Rough figures, taken from calculations and perturbed at random

α-Al2O3, one C atom in place of a host Al atom next to Si substituting for Al; approximate HSE06; transition level above valence band (0/-1) 5.06 eV
HfZrO4 (Pc), complex of magnesium replacing a hafnium atom and substitutional magnesium on the hafnium sublattice, an ordered alloy; approximate HSE06 (remark: the host may rearrange around Mg_Hf–Mg_Hf(-2); Mg_Hf–Mg_Hf(-4) can rearrange into a lower defect; Mg_Hf–Mg_Hf(-4) may not be converged); -2/-4 ionization level above the VBM 1.77 eV
monoclinic HfO2, Cu_i defect and In substituting for Hf side by side; approximate HSE06 (remark: the host may rearrange around In_Hf–Cu_i(-2); the host may rearrange around In_Hf–Cu_i(-3); some electrons of In_Hf–Cu_i(-3) may be the host's own; a lower state of In_Hf–Cu_i(-3) may be missing); transition level above valence band (-2/-3) 5.39 eV
4H-SiC, As in place of one Si atom next to Be on the Si site; approximate HSE06 (remark: at or just beyond a band edge in HSE06); thermodynamic +1/0 level above the valence band 0.23 eV